ML-r2SCAN meta-GGA gives Zn4Ir7Ag6 (Im-3m, cubic) a DOS at the Fermi level of 0.626 per eV per atom. ML-r2SCAN meta-GGA predicts that Y2ZnNiRh4 (Pm, monoclinic) has an interband contribution to ε_2 at 0.75 eV of 55. ML-r2SCAN meta-GGA predicts that PrMg2AlSi (Imm2) has a stiffness matrix element C12 of 36 GPa. ML-r2SCAN+rVV10 gives W18ReS35 (P3m1, trigonal) a maximum phonon gap of 29 cm⁻¹. ML-r2SCAN+rVV10 and r2SCAN predicts that LaSeCl (Pnma) has an effective mass of the hole polaron of 1.24 m_e. ML-r2SCAN meta-GGA predicts that BaPo(PO4)2 (C2/m) has a r2SCAN E_g w/o SOC of 3.41 eV. ML-r2SCAN shifted to the HSE06 gap gives Cs3K3Ge2Se6 (C2/m) an ideal PCE at 0.5 μm absorber thickness (direct transitions only) of 5.2 %. ML-r2SCAN meta-GGA gives KAu(IO3)4 (C2) a birefringence Δn of 0.284. ML-r2SCAN meta-GGA predicts that Mg8Zn2Ir (C2/m, monoclinic) has a longitudinal acoustic velocity of 4.73 km s⁻¹. ML-r2SCAN meta-GGA predicts that CeThO4 (R-3m, rhombohedral) has an electron polaron effective mass of 12.0 m_e. ML-r2SCAN meta-GGA gives Nb2Co2AlSb (I-42d, tetragonal) an upper limit of the phonon spectrum of 364 cm⁻¹. ML-r2SCAN+rVV10 gives K3Pb2NpSe6 (C2/m, monoclinic) an energy separation to the next conduction band of the same spin of 0.05 eV.